Estimates for ideal, clean interfaces

{"formula": "P63/mmc MnAs(10-10) on C2/m Ti8Se3(001)", "xc": "ML-estimated r2SCAN+rVV10", "work of separation [J m-2]": 2.3}
{"formula": "TaNi2(110) on a KF(100) substrate", "xc": "ML-estimated r2SCAN+rVV10", "remark": "this method failed a lab check: work of separation", "work of separation [J m-2]": 0.8}
{"formula": "Cr(110) on a Ba2BiSbO6(11-20) substrate", "xc": "ML-estimated r2SCAN+rVV10", "remark": "this method failed a lab check: work of separation", "work of separation [J m-2]": 3.3}
{"formula": "Pnma ThS2(100) on I4/mmm KrF2(112)", "xc": "ML-estimated r2SCAN+rVV10", "work of separation [J m-2]": 1.8}
{"formula": "TaMoN(001) on a NaCl(110) substrate", "xc": "ML-estimated r2SCAN+rVV10", "remark": "this method failed a lab check: work of separation", "work of separation [J m-2]": 0.6}
{"formula": "SnSe(100) [Pnma] on a LiZnP(110) substrate", "xc": "ML-estimated r2SCAN+rVV10", "work of separation [J m-2]": 0.5}
{"formula": "Xe(100) on an InAs(100) substrate", "xc": "ML-estimated r2SCAN+rVV10", "work of separation [J m-2]": 0.2}
{"formula": "F-43m NiMnSb(111) on Pm-3m NdZn(100)", "xc": "ML-estimated r2SCAN+rVV10", "work of separation [J m-2]": 2.6}